ML estimates (not simulated directly).

Q: What does ML-r2SCAN+U+rVV10 and HSE06 give for AlCrF$_{6}$ in Fm$\bar{3}$m, cubic?
A: The low-frequency dielectric constant is 4.7.

Q: What does ML-DFT (r2SCAN) give for SrGd$_{2}$HfO$_{6}$ in R3, rhombohedral?
A: The low-frequency dielectric constant is 17.

Q: What does ML-DFT (r2SCAN) give for AcScO$_{3}$ in Pnma, orthorhombic?
A: The low-frequency dielectric constant is 30.

Task: estimate the ML-r2SCAN and HSE06 result for Zn$_{2}$ScCr$_{3}$S$_{8}$ in R$\bar{3}$m, rhombohedral.
Answer: low-frequency dielectric constant 11

Q: What does ML-r2SCAN+U and HSE06 give for NiC(BO$_{3}$)$_{2}$ in Cc, monoclinic?
A: The low-frequency dielectric constant is 5.8.

Q: What does ML-r2SCAN and r2SCAN+rVV10 give for Mg$_{5}$SnCl$_{12}$ in C2/m, monoclinic?
A: The low-frequency dielectric constant is 8.

Q: What does ML-r2SCAN and r2SCAN+rVV10 give for Ba2(H2ReS3)2(C2S4) in C2/c, monoclinic?
A: The low-frequency dielectric constant is 8.

Task: estimate the ML-r2SCAN and r2SCAN+rVV10 result for LiIn$_{5}$Se$_{8}$ in F$\bar{4}$3m, cubic.
Answer: low-frequency dielectric constant 14

Task: estimate the ML-r2SCAN and r2SCAN+rVV10 result for ZnScInSe$_{4}$ in P2$_{1}$/m, monoclinic.
Answer: low-frequency dielectric constant 16

Q: What does ML-r2SCAN+U and HSE06 give for Na$_{3}$CrBr$_{6}$ in C2/c, monoclinic?
A: The low-frequency dielectric constant is 6.2.

Q: What does ML-DFT (r2SCAN) give for Gd$_{2}$(HPO$_{3}$)$_{3}$ in P6$_{3}$/m, hexagonal?
A: The low-frequency dielectric constant is 7.

Task: estimate the ML-r2SCANh result for BiB$_{3}$O$_{6}$ in C2, monoclinic.
Answer: low-frequency dielectric constant 8

Task: estimate the ML-r2SCAN and r2SCAN+rVV10 result for HfTi$_{2}$S$_{6}$ in P$\bar{3}$m1, trigonal.
Answer: low-frequency dielectric constant 83

Q: What does ML-PBEsol+U give for Li5Fe5Cr2O12 in C2?
A: The low-frequency dielectric constant is 20.

Q: What does ML-HSEsol give for Rb$_{3}$P$_{11}$ in Pbcn, orthorhombic?
A: The low-frequency dielectric constant is 7.

Q: What does ML-r2SCAN and r2SCAN+rVV10 give for BeMo3Se4 in P61?
A: The low-frequency dielectric constant is 13.